compound; symmetry; case; theory; remark; result
Cd2Pt3O8; C2/m; -; ML-r2SCAN with spin–orbit coupling; -; conduction spin splitting 0 meV
LaIr4Pt; Cmmm; -; ML-DFT-r2SCAN; -; Curie Weiss temperature 87 K
amorphous Al0.7Ta0.3O1.8; -; -; ML-r2SCAN+rVV10; a learned potential made the glass; mean bond length 1.87 Å
CaPt2Zn5; Immm; -; ML-DFT-r2SCAN; -; permittivity at 633 nm (ε2) 16
NiZn2Al; P3m1; -; ML-DFT-r2SCAN; -; log moment slope with log volume 1.9
F-43m ScPdSb(100) on P213 OsSi(100), fit 2; -; -; ML-r2SCAN+rVV10; -; interface dipole -0.9 eV
Cu5AlS4; R3m; -; ML-DFT-r2SCAN; -; lead of parallel spins over the best other order -1 meV per magnetic atom
Pd6Pt2Se3O12; C2/m; -; ML-r2SCAN+rVV10; -; transverse sound speed 1.8 km/s
Ti6O4As; Pmc21; -; ML-DFT-r2SCAN; -; interband ε2 (1.25 eV) 33
SrMnHfN3; P21/m; at 300 K; ML-DFT-r2SCAN; -; lattice thermal conductivity in 100 nm grains 4.3 W/(m K)
BAlN2; Pmc21; -; ML-DFT-r2SCAN; -; vibrational free energy (200 K) 119 meV/atom
GdCrO3; R-3; -; ML-r2SCAN+U; -; zero point energy 65 meV/atom